Calculated results with some random noise added

hafnon (HfSiO4), nearest-neighbour configuration of substitutional Ti on the Hf site and one Si atom in place of a host Hf atom / approximate HSE06 (remark: the host may rearrange around Si_Hf–Ti_Hf(+2)) / transition level below conduction band (+2/+1) 7.39 eV
wurtzite AlN, B on Al's site next to a vacancy of N / approximate HSE06 (remark: B_Al–v_N can rearrange into a lower defect) / transition level below conduction band (+1/0) 1 eV
α-Al2O3, nearest-neighbour pair of C substituting for O and one H atom in an interstitial position / approximate HSE06 (remark: C_O–H_i(+7) may not be converged; C_O–H_i(+5) may not be converged; the host may rearrange around C_O–H_i(+5)) / depth of the +7/+5 level below the CBM 7.91 eV
zinc-blende InP, Sn_In-V_In pair / approximate HSE06 (remark: Sn_In–v_In(0) can rearrange into a lower defect; Sn_In–v_In can rearrange into a lower defect) / E_C − ε(0/-1) 0.91 eV